crystal  functional  remark  ideal work of separation (W_sep) [J/m^2]
Cu(001) on top of Ti-terminated orthorhombic perovskite-type CaTiO3(010)  ML-r2SCAN+rVV10  this method failed a lab check  1.24
Sr(111) on top of rock salt-type VN(110)  ML-r2SCAN+rVV10  this method failed a lab check  2.35
Ag(111) on top of rock salt-type NaCl(001)  ML-r2SCAN+rVV10  this method failed a lab check  0.37
CuPd(110) on top of Sr-terminated orthorhombic perovskite-type SrHfO3(010)  ML-r2SCAN+rVV10  this method failed a lab check  1.11
Ag(001) on MgF2(100) (rutile structure)  ML-r2SCAN+rVV10  this method failed a lab check  0.33
Mo(110) on NbB(010) (CrB structure)  ML-r2SCAN+rVV10  this method failed a lab check  4.85
W(110) on top of TiSi2(001) (C54 type)  ML-r2SCAN+rVV10  this method failed a lab check  4.81
Pb(001) on top of TiO2(101) (rutile type)  ML-r2SCAN+rVV10  this method failed a lab check  0.45
Cd(0001) on BN(0001) (layered boron nitride structure)  ML-r2SCAN+rVV10  this method failed a lab check  0.37
Sn(100) on LiGaO2(100) (β-NaFeO2 structure)  ML-r2SCAN+rVV10  this method failed a lab check  1.17
NiAl(110) on top of B-type pentoxide-type Nb2O5(110)  ML-r2SCAN+rVV10  this method failed a lab check  1.03
Ru(0001) on top of TiSi-terminated Mn5Si3-type Ti5Si3(0001)  ML-r2SCAN+rVV10  this method failed a lab check  4.69
La(001) on top of TiO2(101) (anatase type)  ML-r2SCAN+rVV10  this method failed a lab check  2.18
Sb(0001) on top of Al-terminated aluminium diboride-type AlB2(0001)  ML-r2SCAN+rVV10  this method failed a lab check  0.59
Au(111) on top of Mg-terminated cubic perovskite-type KMgF3(001)  ML-r2SCAN+rVV10  this method failed a lab check  0.48
Be(0001) on top of Co2Si-type Ni2Si(210)  ML-r2SCAN+rVV10  this method failed a lab check  3.37